Approximate values: calculated results with some random noise added.

The CBM of Hg₀.₁₈₇₅Zn₀.₈₁₂₅S₀.₀₆₂₅Te₀.₉₃₇₅ relative to Hg₀.₆₂₅Cd₀.₃₇₅Se that approximate HSE06 with spin–orbit coupling assigns to the junction between HgₓCd₁₋ₓSe (x = 0.625) and Hg₀.₁₈₇₅Zn₀.₈₁₂₅S₀.₀₆₂₅Te₀.₉₃₇₅, (001) orientation, at the in-plane lattice constant of Zn₀.₁₈₇₅Cd₀.₈₁₂₅Se is about 1.47 eV.
For the junction between Si₁₋ₓGeₓ (x = 0.3125) and Si₁₋ₓGeₓ (x = 0.75), (001) orientation, at the in-plane lattice constant of Si₀.₈₁₂₅Ge₀.₁₈₇₅, approximate HSE06 with spin–orbit coupling gives the CBM of Si₀.₂₅Ge₀.₇₅ relative to Si₀.₆₈₇₅Ge₀.₃₁₂₅ as about 0.14 eV.
In the approximate HSE06 with spin–orbit coupling description of AlAs0.9375P0.0625/In0.125Al0.875As on GaAs(001), the CBM of In₀.₁₂₅Al₀.₈₇₅As relative to AlAs₀.₉₃₇₅P₀.₀₆₂₅ is 0.22 eV.
In this work, the CBM of LaScO₃ relative to CaSnO₃ for CaSnO3/LaScO3 on LaScO3(001) (remark: this method failed a lab check: barrier for electrons) at the approximate dielectric-dependent hybrid with spin–orbit coupling level is 2.38 eV.
With the approximate HSE06 with spin–orbit coupling functional, the CBM of Ge relative to In₀.₄₃₇₅Al₀.₁₂₅Ga₀.₄₃₇₅P for In0.4375Al0.125Ga0.4375P/Ge on Ge(110) (remark: this method failed a lab check: barrier for electrons) works out to -0.08 eV.
Next is the junction between AlAs₁₋ₓSbₓ (x = 0.625) and InAs, (001) orientation, at the in-plane lattice constant of AlAs₀.₃₁₂₅Sb₀.₆₈₇₅, where approximate HSE06 with spin–orbit coupling puts the CBM of InAs relative to AlAs₀.₃₇₅Sb₀.₆₂₅ at -1.0 eV.
The approximate HSE06 with spin–orbit coupling CBM of InSb relative to In₀.₆₈₇₅Al₀.₃₁₂₅Sb for In0.6875Al0.3125Sb/InSb on In0.6875Al0.3125Sb(001) is -0.44 eV.
Q: What is the approximate dielectric-dependent hybrid with spin–orbit coupling CBM of PbZr₀.₅Ti₀.₅O₃ relative to KTa₀.₇₅Nb₀.₂₅O₃ for the junction between KTaₓNb₁₋ₓO₃ (x = 0.75) and PbZrₓTi₁₋ₓO₃ (x = 0.5), (001) orientation, at the in-plane lattice constant of NdScO₃ (remark: this method failed a lab check: barrier for electrons)? A: 0.77 eV.
Approximate HSE06 with spin–orbit coupling CBM of Cd₀.₁₈₇₅Mg₀.₈₁₂₅S relative to Zn₀.₆₈₇₅Cd₀.₃₁₂₅S₀.₄₃₇₅Se₀.₅₆₂₅ for Zn0.6875Cd0.3125S0.4375Se0.5625/Cd0.1875Mg0.8125S on GaAs(001): 0.28 eV.
Q: What is the approximate dielectric-dependent hybrid with spin–orbit coupling CBM of K₀.₅Ag₀.₅NbO₃ relative to SrTiO₃ for the junction between SrTiO₃ and KₓAg₁₋ₓNbO₃ (x = 0.5), (001) orientation, at the in-plane lattice constant of SrTiO₃ (remark: this method failed a lab check: barrier for electrons)? A: about -0.60 eV.
